Q: What does ML-r2SCAN and r2SCAN+rVV10 give for AgNaGa2Te2Se2 (space group C2)?
A: The high-frequency dielectric constant is 6.98.

Q: What does ML-r2SCAN+rVV10 give for the (102) surface of TiN2 (space group Pnma)?
A: The E_surf is 1.25 J/m².

Q: What does ML-r2SCAN meta-GGA give for TaNb12Ga3 (space group Fm-3, #202)?
A: The ΔE_f is -0.19 eV per atom.

Q: What does ML-r2SCAN meta-GGA give for amorphous B2O3-SiO2-Al2O3 (molar ratio 40.1:54:5.8) (remark: a learned potential made the glass)?
A: The static dielectric constant ε_0 is 3.70.

Task: estimate the ML-r2SCAN with HSE06 band edges result for the point defect Hf_Sn in HfSn2O4 (space group P21/c, #14) (in the growth regime where the defect forms most readily) (remark: further charges may be stable).
Answer: formation energy for E_F in the middle of the band gap 2.49 eV

Q: What does ML-r2SCAN with HSE06 band edges give for the IrSn2/H-terminated diamond(001) metal-semiconductor junction (remark: this method failed a lab check)?
A: The electron barrier height is 4.91 eV.

Q: What does ML-r2SCAN+rVV10 with HSE06 band edges give for Pt3Sn(111)/HfO2(001) (baddeleyite type)?
A: The electron barrier height is 2.17 eV.

Q: What does ML-r2SCAN+rVV10 give for the (011) face of barium aluminum sulfide (space group Cccm, #66)?
A: The ionization potential is 6.58 eV.

Q: What does ML-r2SCAN+rVV10 give for cubic VN(100)/rock-salt MgO(100) (remark: this method failed a lab check)?
A: The work of separation per unit area is 1.49 J/m².

Q: What does ML-r2SCAN+U give for Y3Bi5O12 (space group I213, #199)?
A: The valence-band hole effective mass is 4.4 m_0.

Task: estimate the ML-r2SCAN+rVV10 result for 2L-TaRhS3 (remark: this method failed a lab check).
Answer: separation energy per unit area 0.370 J/m²

Q: What does ML-r2SCAN meta-GGA give for Y2Cr2Ga4Ru3PtRh8 (space group Amm2, #38)?
A: The modulus of rigidity is 81 GPa.